According to ML-HSE06, on the structure from r2SCAN+U, rhombohedral B2CuO4 (space group R-3) has an electronic permittivity in HSE06 of 3.32. At the ML-HSE06 level, triclinic AgF6K2V (space group P-1) shows an electronic permittivity of 2.28. According to ML-HSE06, hexagonal O4PTb (space group P6_422) has an electronic permittivity of 2.74. According to ML-r²SCAN, tetragonal Ag6GeS12Si2Zn3 (space group I-4m2) has an electronic permittivity by r2SCAN of 6.08.